Surrogate-model predictions

| compound | symmetry | system | theory | remark | result |
|---|---|---|---|---|---|
| OZn | - | beryllium substitutional on zinc next to a nitrogen substitutional on oxygen | ML-HSE06 hybrid DFT | - | Eb ((Be_Zn–N_O)^× from Be_Zn^× + N_O^×, > 0 is attractive) 0.22 eV |
| BeO | P63mc | S migration by the vacancy mechanism, wurtzite, on O's site, paired with a vacancy of O, charge 0 | ML-r2SCAN meta-GGA | - | migration barrier 5.13 eV |
| monoclinic HfO2 | - | N_i diffusion, -1 charge state | surrogate r2SCAN meta-GGA | - | migration barrier 2.1 eV |
| alpha-quartz GeO2 | P3121 | interstitial C next to interstitial vanadium (V, which isn't a vacancy) | surrogate HSE06 hybrid DFT | - | Eb ((C_i–vanadium_i)^× from C_i^× + vanadium_i^×, > 0 is attractive) 3.03 eV |
| GaN | - | hafnium substitutional on gallium next to a zinc substitutional on gallium | estimated HSE06 hybrid DFT | - | Eb ((Hf_Ga–Zn_Ga)^× from Hf_Ga^• + Zn_Ga′, > 0 is attractive) 0.57 eV |
| beta-Ga2O3 | C2/m | yttrium substitutional on gallium next to an oxygen vacancy | ML-estimated HSE06 hybrid DFT | shallow levels aren't counted | (+2/0) CTL below the CBM 1.31 eV |
| ordered Hf0.5Zr0.5O2 | Pc | beryllium interstitial next to a cobalt interstitial, an ordered alloy | surrogate HSE06 hybrid DFT | shallow levels aren't counted | (-1/-3) CTL above the VBM 5.31 eV |
| HfO4Si | I41/amd | copper substitutional on hafnium next to a sulfur substitutional on oxygen | surrogate HSE06 hybrid DFT | shallow levels aren't counted | (+3/+1) CTL below the CBM 5.99 eV |
| wurtzite AlN | P63mc | Na on Al's site next to O on N's site | ML-estimated HSE06 hybrid DFT | - | Eb ((Na_Al–O_N)′ from Na_Al′′ + O_N^•, > 0 is attractive) 2.22 eV |
| C | Fd-3m | copper interstitial next to a nickel interstitial | surrogate HSE06 hybrid DFT | - | Eb ((Cu_i–Ni_i)^•• from Cu_i^• + Ni_i^•, > 0 is attractive) -0.86 eV |
| quartz (O2Si) | P3221 | calcium substitutional on silicon next to a scandium substitutional on silicon | ML-HSE06 hybrid DFT | - | Eb ((Ca_Si–Sc_Si)′′′ from Ca_Si′′ + Sc_Si′, > 0 is attractive) -1.71 eV |
| sapphire (Al2O3) | - | copper substitutional on aluminum next to a phosphorus substitutional on aluminum | surrogate HSE06 hybrid DFT | - | Eb ((Cu_Al–P_Al)′′′′′′ from Cu_Al′′ + P_Al′′′′, > 0 is attractive) -1.52 eV |
| BN | F-43m | niobium substitutional on boron next to a hydrogen interstitial | ML-predicted HSE06 hybrid DFT | shallow levels aren't counted | (+3/+1) CTL above the VBM 1.75 eV |
| Mo | - | diffusion of the Cd_Mo-V_Mo complex | estimated r2SCAN meta-GGA | - | migration barrier 1.59 eV |
| GaSb | - | lutetium substitutional on gallium next to a zinc substitutional on gallium | ML-predicted HSE06 hybrid DFT | - | Eb ((Lu_Ga–Zn_Ga)′ from Lu_Ga^× + Zn_Ga′, > 0 is attractive) 0.01 eV |
| 4H-CSi | - | calcium substitutional on carbon next to a magnesium substitutional on silicon | estimated HSE06 hybrid DFT | - | Eb ((Ca_C–Mg_Si)′ from Ca_C^× + Mg_Si′, > 0 is attractive) 2.35 eV |